Surrogate-model predictions

[surrogate DFT (r2SCAN)] tetragonal ZrO2 (space group P42/nmc), zirconium-vacancy-assisted migration of zirconium-site aluminum, net charge -5: migration barrier = 2.69 eV
[estimated DFT (r2SCAN)] zircon-type ZrSiO4 (space group I41/amd), interstitial germanium (Ge_{i}) diffusion, net charge +4: migration barrier = 0.87 eV
[ML-DFT (r2SCAN)] Sc2O3 (space group Ia-3), C migration by the vacancy mechanism, bixbyite, on O's site, paired with a vacancy of O, charge 0: migration barrier = 2.36 eV
[ML-DFT (r2SCAN)] zinc-blende ZnSe (space group F-43m), zinc-vacancy-assisted migration of zinc-site strontium, doubly negative: migration barrier = 1.79 eV
[ML-predicted DFT (r2SCAN)] zinc-blende InP (space group F-43m), interstitial tungsten (W_{i}) diffusion, net charge +6: migration barrier = 2.58 eV
[surrogate hybrid DFT (HSE06)] bixbyite In2O3 (space group Ia-3), interstitial boron (B_{i}) diffusion, singly positive: migration barrier = 1.56 eV
[estimated hybrid DFT (HSE06)] zinc-blende CdTe (space group F-43m), interstitial gold (Au_{i}) diffusion, singly negative: migration barrier = 0.79 eV
[ML-DFT (r2SCAN)] β-Si3N4 (space group P63/m), interstitial zirconium (Zr_{i}) diffusion, net charge +4: migration barrier = 0.68 eV
[ML-DFT (r2SCAN)] rhombohedral LaAlO3 (space group R-3c), interstitial tungsten (W_{i}) diffusion, net charge +4: migration barrier = 2.46 eV
[ML-hybrid DFT (HSE06)] Si (space group Fd-3m), Ti migration by the interstitial mechanism, diamond-cubic, charge +2: migration barrier = 1.63 eV
[surrogate DFT (r2SCAN)] corundum Al2O3 (space group R-3c), interstitial molybdenum (Mo_{i}) diffusion, singly positive: migration barrier = 2.98 eV
[estimated DFT (r2SCAN)] 4H-SiC (space group P63mc), interstitial sulfur (S_{i}) diffusion, singly positive: migration barrier = 1.91 eV
[estimated hybrid DFT (HSE06)] diamond-cubic C (space group Fd-3m), interstitial zirconium (Zr_{i}) diffusion, singly positive: migration barrier = 2.43 eV
[estimated DFT (r2SCAN)] zinc-blende BAs (space group F-43m), interstitial beryllium (Be_{i}) diffusion, net charge 0: migration barrier = 0.9 eV
[ML-estimated DFT (r2SCAN)] orthorhombic Si2N2O (space group Cmc21), nitrogen-vacancy-assisted migration of nitrogen-site arsenic, singly negative: migration barrier = 4.48 eV
[surrogate DFT (r2SCAN)] AlAs (space group F-43m), Bi migration by the interstitial mechanism, zinc-blende, charge +1: migration barrier = 1.17 eV
[surrogate DFT (r2SCAN)] HfZrO4 (space group Pc), I migration by the interstitial mechanism, ordered ferroelectric, charge -1: migration barrier = 1.08 eV
[ML-estimated DFT (r2SCAN)] MgO (space group Fm-3m), Fe migration by the vacancy mechanism, rock-salt, on Mg's site, paired with a vacancy of Mg, charge -3: migration barrier = 1.84 eV
[ML-hybrid DFT (HSE06)] rhombohedral LiTaO3 (space group R3c), interstitial beryllium (Be_{i}) diffusion, doubly positive: migration barrier = 1.23 eV
[ML-DFT (r2SCAN)] zinc-blende ZnS (space group F-43m), interstitial platinum (Pt_{i}) diffusion, singly positive: migration barrier = 0.47 eV
[ML-estimated DFT (r2SCAN)] NiSi (space group Pnma), Ag migration by the vacancy mechanism, orthorhombic, on Si's site, paired with a vacancy of Si: migration barrier = 1.79 eV
[ML-DFT (r2SCAN)] Ge (space group Fd-3m), Cr migration by the interstitial mechanism, diamond-cubic, charge 0: migration barrier = 0.57 eV
[ML-hybrid DFT (HSE06)] garnet Y3Al5O12 (space group Ia-3d), interstitial bismuth (Bi_{i}) diffusion, triply positive: migration barrier = 1.54 eV
[ML-estimated DFT (r2SCAN)] β-Ga2O3 (space group C2/m), interstitial tellurium (Te_{i}) diffusion, doubly negative: migration barrier = 1.01 eV